Q: What does ML-r²SCAN give for the (0001) surface of RbAgCeF6 in P312 (from the bulk band edges)?
A: The ionization energy is 5.38 eV.

Task: estimate the ML-r²SCAN result for the Al_Ge–Ge_Al double antisite in Al6Ge5 in No. 12 (charge: 0).
Answer: energy to exchange two nearby atoms 0.86 eV

Q: What does ML-r²SCAN give for Pt6Sc3Zr9Yb in No. 35?
A: The plasma frequency is 2.07 eV.

Q: What does ML-r2SCAN+rVV10 give for the (11-20) surface of BaTiS3 in P63/mmc?
A: The work function is 5.26 eV.